{"compound": "La17LuEu6O36", "space_group": "P1", "method": "ML-HSE06", "estimated E_g [eV]": 3.53}
{"compound": "Ba2Fe2OSe2F2", "space_group": "I4/mmm", "method": "ML-r2SCAN and HSE06", "static relative permittivity": 14.9}
{"compound": "Ba3Al2(031) slab", "space_group": "Imm2", "method": "ML-r2SCAN", "surface formation energy [J m-2]": 0.43}
{"compound": "film of ZnO(10-10) on KLaS2(10-14)", "method": "ML-r2SCAN+rVV10", "remark": "this method failed a lab check", "work of separation (WoS) [J m-2]": 1.06}
{"compound": "ScHf2N", "space_group": "P3m1", "method": "ML-r2SCAN, from the Fermi surface", "average Drude plasma frequency [eV]": 2.87}
{"compound": "melt-quenched amorphous silicon potassium zinc phosphorus oxide (Si0.54K0.24Zn0.11P0.11O1.585)", "method": "ML-r2SCAN+rVV10", "remark": "a learned potential made the glass", "per-atom formation energy [eV per atom]": -2.69}
{"compound": "boron monophosphide", "space_group": "P42/mnm", "method": "ML-r2SCAN+rVV10", "remark": "without LO-TO splitting", "highest Γ-point phonon frequency [1/cm]": 842}
{"compound": "P63/mmc Nd(0001) on Cm InGa3N4(010) [wurtzite (11-20)]", "method": "ML-r2SCAN+rVV10 with HSE06 band edges", "remark": "this method failed a lab check; 4f levels left out", "barrier height Φ_Bn [eV]": 0.31}
{"compound": "Bi4GeSe4", "space_group": "P-3m1", "method": "ML-r2SCAN+rVV10", "plasma energy ħω_p [eV]": 0.65}
{"compound": "Ge", "space_group": "P63/mmc", "system": "dilute Sb solute", "method": "ML-r2SCAN+rVV10", "E_sol relative to the pure solute element [eV]": 0.74}
{"compound": "film of RbPrSe2(0001) on Mg2Sn(111)", "method": "ML-r2SCAN+rVV10", "remark": "this method failed a lab check", "work of separation (WoS) [J m-2]": 0.26}
{"compound": "In0.5Al0.0625Ga0.4375As/Si heterostructure on Si0.28125Ge0.71875(001)", "method": "ML-HSE06 with spin–orbit coupling", "remark": "this method failed a lab check", "barrier height for electrons going from the first layer to the second layer [eV]": -0.31}